Estimated by a model fitted to DFT

[estimated r²SCAN+rVV10] Mo2N(001) covered by Ag(100): interfacial work of separation = 2.23 J/m^2
[estimated r²SCAN+rVV10] cubic TaN(100) covered by NbB(010): interfacial work of separation = 3.01 J/m^2
[estimated r²SCAN+rVV10] Pb(111) covered by RuAl(100): interfacial work of separation = 3.25 J/m^2
[estimated r²SCAN+rVV10] trigonal GeO2(10-10) covered by MoN(10-11) (remark: this method failed a lab check: work of separation): interfacial work of separation = 3.12 J/m^2
[estimated r²SCAN+rVV10] Bi(0001)/rock salt-type CaO(001) (remark: this method failed a lab check: a work of adhesion's change between two substrates): interfacial work of separation = 0.4 J/m^2
[estimated r²SCAN+rVV10] HoTe(100) covered by Ti(10-10): interfacial work of separation = 2.19 J/m^2
[estimated r²SCAN+rVV10] Hf(10-11) covered by Sc2C(0001): interfacial work of separation = 3.03 J/m^2
[estimated r²SCAN+rVV10] Ge2ON2(110) covered by BeAl2O4(101): interfacial work of separation = 2.39 J/m^2
[estimated r²SCAN+rVV10] SrZnO2(001) covered by V3Sb(111) (remark: this method failed a lab check: work of separation): interfacial work of separation = 2.55 J/m^2
[estimated r²SCAN+rVV10] MoP2(111) covered by Mo3Te4(11-20): interfacial work of separation = 0.86 J/m^2
[estimated r²SCAN+rVV10] P63/mmc Ru(10-11) on P4/nmm InBi(001): interfacial work of separation = 2.51 J/m^2
[estimated r²SCAN+rVV10] CoPt(101) covered by Ti2N(111): interfacial work of separation = 4.46 J/m^2
[estimated r²SCAN+rVV10] I4/mmm In(110) on P63/mmc LiO(10-12) (remark: this method failed a lab check: work of separation): interfacial work of separation = 1.03 J/m^2
[estimated r²SCAN+rVV10] NbSi2(0001) covered by CuS(0001): interfacial work of separation = 2.13 J/m^2
[estimated r²SCAN+rVV10] FePt(101) covered by TiSi2(001) [Fddd]: interfacial work of separation = 4.21 J/m^2
[estimated r²SCAN+rVV10] YbPd(110) covered by Ni2Si(101): interfacial work of separation = 2.84 J/m^2
[estimated r²SCAN+rVV10] rhombohedral BaTiO3(11-20) covered by CaI2(0001): interfacial work of separation = 0.27 J/m^2
[estimated r²SCAN+rVV10] HgCdTe2(112) [zincblende (110)] covered by GaP(110): interfacial work of separation = 0.61 J/m^2
[estimated r²SCAN+rVV10] V(110)/orthorhombic perovskite-type LaGaO3(010) (remark: this method failed a lab check: a work of adhesion's change between two substrates): interfacial work of separation = 4.13 J/m^2
[estimated r²SCAN+rVV10] Pa-3 PdAs2(110) on P-6m2 NbN(10-12): interfacial work of separation = 3.26 J/m^2
[estimated r²SCAN+rVV10] P6/mmm Li3N(10-10) on P-4m2 Ga2AsP(100) [zincblende (110)]: interfacial work of separation = 1.37 J/m^2
[estimated r²SCAN+rVV10] LiO(10-10) covered by AuZn(100) (remark: this method failed a lab check: work of separation): interfacial work of separation = 3.03 J/m^2
[estimated r²SCAN+rVV10] AuSn(10-10) covered by PtSb(10-10): interfacial work of separation = 1.73 J/m^2
[estimated r²SCAN+rVV10] TiN(001)/orthorhombic perovskite-type NaTaO3(010) (remark: this method failed a lab check: a work of adhesion's change between two substrates): interfacial work of separation = 1.14 J/m^2